Rh$_{4}$Sn$_{2}$InZrMg$_{8}$ (P4/mmm) | ML-r²SCAN | formation energy: -0.42 eV/atom
Sn$_{7}$O$_{10}$ (Pnnm) | ML-r²SCAN | formation energy: -1.59 eV/atom